Properties predicted by machine learning for possibly hypothetical materials (not calculations)

When NaLa2VO6 (P-1, #2) is calculated with ML-r²SCAN, the mh is 4.7 m_e.
When Li4MnSi2O7 (Cc, #9) is calculated with ML-r2SCAN+U, the mh is 25.0 m_e.
When K3BiF7 (Cm, #8) is calculated with ML-r²SCAN, the mh is 7.6 m_e.
When SrMgVF6 (C2/c, #15) is calculated with ML-r2SCAN+U, the mh is 40 m_e.
We ran ML-r2SCAN+rVV10 on CaHBr3 (P21/c) and found that its mh is 3.08 m_e.
When ScInCrCl6 (C2, #5) is calculated with ML-r2SCAN+U+rVV10, the mh is 8.6 m_e.
When CdBrF (Pnma, #62) is calculated with ML-r2SCAN+rVV10, averaged at 300 K, the direction-averaged hole mass is 1.86 m_e.
We ran ML-r²SCAN on Ag3GaSiO5 (C2221) and found that its mh is 2.48 m_e.